Q: What does ML-r2SCAN give for a Tc3Fe/amorphous ZrO2 gate stack, with 7 interfacial O atoms per nm² (remark: a learned potential made the glass)?
A: The work per unit area to separate the interface without relaxation is 2.58 J m-2.

Task: estimate the ML-r2SCAN, quasi-harmonic to first order result for La1 O3 Y1 (space group Ia-3).
Answer: r2SCAN-calculated average linear thermal expansivity at T = 300 K 6.7 ×10⁻⁶ K⁻¹

Task: estimate the ML-r2SCAN+U result for Al4 Co1 Mg3 O10 (space group Pca21).
Answer: CBM effective mass 10.1 m₀

Task: estimate the ML-r2SCAN result for Mg3Zn3CdTe3S4 (space group Cc) (temperature: 300).
Answer: κ_L (avg., isotopically pure, 300 K, r2SCAN-BTE) 6.2 W/m·K

Q: What does ML-r2SCAN+rVV10 give for the (010) surface of BaLaAgTeSe2 (space group Cmcm)?
A: The ionisation energy is 3.23 eV.

Q: What does ML-r2SCAN+U give for the Ti–V exchange defect in Ba3 O7 Ti1 V1 (space group I4mm) (charge: 0)?
A: The energy required to interchange two atoms on nearby lattice sites is -0.23 eV.

Q: What does ML-r2SCAN give for Ga2 Ge2 O10 Si1 Zn1 (space group R3m)?
A: The effective hole mass is 4.3 m₀.

Task: estimate the ML-r2SCAN result for the (110) surface of As1 Ba1 Rb1 (space group F-43m) (from the bulk band edges).
Answer: ionisation energy 2.72 eV

Q: What does ML-r2SCAN+rVV10 give for Pa(OH)5·H2O (space group Cm) (remark: without LO-TO splitting)?
A: The highest phonon wavenumber at q = 0 (without LO–TO splitting) is 3679 cm-1.

Task: estimate the ML-r2SCAN+rVV10 result for W (110) [Im-3m] with a MoSi2 (101) [I4/mmm] overlayer (remark: this method failed a lab check).
Answer: work of separation (WoS) 4.69 J m-2

Q: What does ML-HSE06 give for As6 Ba6 Ca1 O18 Zr1 (space group R-3)?
A: The predicted VBM–CBM gap is 4.63 eV.

Q: What does ML-r2SCAN give for Cu1 Mg1 O2 (space group C2/m)?
A: The ε_s is 10.9.

Task: estimate the ML-RPBE result for the (151) surface of Mg1 Ni1 O6 Pt2 (space group Cmmm).
Answer: DFT-RPBE adsorption energy E_ads of O 2.02 eV

Task: estimate the ML-HSE06+SOC result for the junction between Ga0.375In0.625As and AlSb0.875As0.125 grown on GaSb(001) (remark: this method failed a lab check).
Answer: VBO (In0.625Ga0.375As − AlAs0.125Sb0.875) 0.02 eV

Task: estimate the ML-HSE06 result for interstitial arsenic in As2 S3 (space group P21/c) (remark: further charges may be stable).
Answer: (+/0) defect level above the top of the valence band 2.02 eV

Q: What does ML-r2SCAN+rVV10 give for Br6 K1 Ta1 (space group F-43m)?
A: The heat of formation is -1.28 eV atom⁻¹.